| compound | method | remark | dens. [g/cm³] |
|---|---|---|---|
| B26.4La13.6O60 glass | ML-r²SCAN+rVV10 | a learned potential made the glass | 4.14 |
| B24.7Si14.5O49.8N10.9 glass | ML-r²SCAN+rVV10 | a learned potential made the glass | 2.06 |
| germanium-tellurium-selenium glass (45 at.% Ge, 24 at.% Te and 31 at.% Se) | ML-r²SCAN+rVV10 | a learned potential made the glass | 5.05 |
| strontium-germanium-selenium glass (40 at.% Sr, 4 at.% Ge and 56 at.% Se) | ML-r²SCAN+rVV10 | a learned potential made the glass | 4.61 |
| amorphous Sb71Se29 | ML-r²SCAN+rVV10 | a learned potential made the glass | 5.84 |
| amorphous Ge55Ba45 oxide | ML-r²SCAN+rVV10 | a learned potential made the glass | 4.92 |
| amorphous K24Sb6Se32Bi38 | ML-r²SCAN+rVV10 | a learned potential made the glass | 5.89 |
| Hf30.4Ta3.2Sr1.8O53N11.6 glass | ML-r²SCAN+rVV10 | a learned potential made the glass | 9.36 |
| amorphous W78Zr22 | ML-DFT-r2SCAN | a learned potential made the glass | 15.19 |
| amorphous Ti55Ta26Al19 oxide | ML-r²SCAN+rVV10 | a learned potential made the glass | 5.09 |
| Ti18.1B9.4Al7.2Si1.4O63.9 glass | ML-r²SCAN+rVV10 | a learned potential made the glass | 3.20 |
| amorphous Si86Zn14 oxynitride with 15% N | ML-r²SCAN+rVV10 | a learned potential made the glass | 2.64 |
| Ti20.2Zr16.5O43N20.3 glass | ML-r²SCAN+rVV10 | a learned potential made the glass | 4.87 |
| amorphous Ga49In43Mo8 oxide | ML-r²SCAN+rVV10 | a learned potential made the glass | 6.06 |
| Al33.6La6.4O60 glass | ML-r²SCAN+rVV10 | a learned potential made the glass | 3.83 |
| silver-tellurium glass (16 at.% Ag and 84 at.% Te) | ML-r²SCAN+rVV10 | a learned potential made the glass | 6.40 |
| La17.9Si13.8P6.1B2.9O29.6N29.6 glass | ML-r²SCAN+rVV10 | a learned potential made the glass | 4.75 |
| Sn15.2Al11.6Si8.5O64.7 glass | ML-r²SCAN+rVV10 | a learned potential made the glass | 4.55 |
| amorphous Al14Se86 | ML-r²SCAN+rVV10 | a learned potential made the glass | 4.06 |
| Si16.5Y13.9Al6.2O63.3 glass | ML-r²SCAN+rVV10 | a learned potential made the glass | 3.66 |
| germanium-arsenic-tellurium-sulfur glass (37 at.% Ge, 4 at.% As, 53 at.% Te and 6 at.% S) | ML-r²SCAN+rVV10 | a learned potential made the glass | 5.23 |
| amorphous Zr77La23 oxide | ML-r²SCAN+rVV10 | a learned potential made the glass | 5.69 |
| amorphous Zr66Al28Ta6 oxide | ML-r²SCAN+rVV10 | a learned potential made the glass | 5.21 |
| Ga20Hf8.5Si6.3La2.2O63 glass | ML-r²SCAN+rVV10 | a learned potential made the glass | 5.78 |
| amorphous Si54P28Zn14La4 oxide | ML-r²SCAN+rVV10 | a learned potential made the glass | 2.71 |
| amorphous Ga97S3 oxide | ML-r²SCAN+rVV10 | a learned potential made the glass | 5.15 |
| amorphous Ni39Fe31B30 | ML-DFT-r2SCAN | a learned potential made the glass | 7.65 |
| amorphous Sn78Mg16Ga6 oxide | ML-r²SCAN+rVV10 | a learned potential made the glass | 6.15 |
| amorphous Si54Ba46 oxynitride with 18% N | ML-r²SCAN+rVV10 | a learned potential made the glass | 4.25 |
| Hf35.2Al7.7O6.8N50.2 glass | ML-r²SCAN+rVV10 | a learned potential made the glass | 9.44 |
| amorphous W60Si40 oxide | ML-r²SCAN+rVV10 | a learned potential made the glass | 4.34 |
| silicon-arsenic glass (54 at.% Si and 46 at.% As) | ML-r²SCAN+rVV10 | a learned potential made the glass | 3.79 |